Approximate values: calculated results with some random noise added.

When Na in hcp Co at 600 K is treated with approximate r2SCAN, the grain boundary segregation energy for the lowest-energy site is about -0.83 eV.
The approximate r2SCAN value of the grain boundary segregation energy for the lowest-energy site for Li in Ta at 650 K is about -1.0 eV.
What does approximate r2SCAN give for the grain boundary segregation energy for the lowest-energy site of beryllium in tantalum at 650 K? about -3.0 eV.
For I in Ti at 500 K, approximate r2SCAN gives the grain boundary segregation energy for the lowest-energy site as about -0.74 eV.
The approximate r2SCAN value of the grain boundary segregation energy for the lowest-energy site for bromine in tungsten at 900 K is -3.4 eV.
What does approximate r2SCAN give for the grain boundary segregation energy for the lowest-energy site of ruthenium in rhodium at 550 K? -0.1 eV.
This section concerns hydrogen in tungsten at 700 K, whose grain boundary segregation energy for the lowest-energy site in approximate r2SCAN is -1.39 eV.
In this work, the grain boundary segregation energy for the lowest-energy site for yttrium in tungsten at 800 K at the approximate r2SCAN level is about -2.14 eV.
Our approximate r2SCAN estimate of the grain boundary segregation energy for the lowest-energy site for tellurium in silver at 800 K is about -0.57 eV.
In the approximate r2SCAN description of Cd in W at 550 K, the grain boundary segregation energy for the lowest-energy site is about -1.5 eV.
Within approximate r2SCAN, the grain boundary segregation energy for the lowest-energy site for mercury in ruthenium at 600 K comes to about -1.0 eV.
For a system consisting of silicon in gold at 750 K, the approximate r2SCAN grain boundary segregation energy for the lowest-energy site is -0.92 eV.
Note on iodine in cobalt at 750 K: grain boundary segregation energy for the lowest-energy site with approximate r2SCAN is about -1.7 eV.
The grain boundary segregation energy for the lowest-energy site obtained with approximate r2SCAN for rhenium in platinum at 500 K is -0.34 eV.
For a system consisting of sodium in ruthenium at 800 K, the approximate r2SCAN grain boundary segregation energy for the lowest-energy site is about -1.4 eV.
For vanadium in iridium at 850 K, approximate r2SCAN gives the grain boundary segregation energy for the lowest-energy site as about -0.10 eV.
Based on approximate r2SCAN, the grain boundary segregation energy for the lowest-energy site for Hg in Au at 650 K is estimated at 0.0 eV.
